amorphous Ge32As15Se53 (at.%) by ML-r²SCAN+rVV10 (remark: a learned potential made the glass) -> Young's modulus 21.8 GPa
CaSn6Os2F6 (space group Fm-3m, no. 225), temperature: 300 K by ML-DFT-r2SCAN -> lattice thermal conductivity without isotope scattering 2.02 W m-1 K-1
Ba3Gd4O9 (space group R-3, no. 148), temperature: 300 by ML-DFT-r2SCAN -> r2SCAN-BTE orientationally averaged lattice thermal conductivity at 300 K in the isotopically pure limit 1.54 W m-1 K-1
Hg0.125Zn0.875S0.375Te0.625/Al0.75Ga0.25As on GaAs(001) by ML-HSE06 with spin–orbit coupling (remark: this method failed a lab check) -> conduction band offset E_c(Al0.75Ga0.25As) − E_c(Hg0.125Zn0.875S0.375Te0.625) 0.17 eV
Cs14LaCrTe14Se10 (space group Imm2) by ML-DFT-r2SCAN -> bulk modulus 12.1 GPa
Cs2La2PaSe6 (space group C2/m, no. 12) by ML-DFT-r2SCAN -> ε_s 11.6
Sr2MnSiPtO7 (space group P-42_1m, no. 113) by ML-r²SCAN+U -> predicted band gap 1.22 eV
BaMg4Be2Si2Sn2As10 (space group P1, no. 1) by ML-DFT-r2SCAN (remark: without LO-TO splitting) -> highest Γ-point phonon frequency 474 cm⁻¹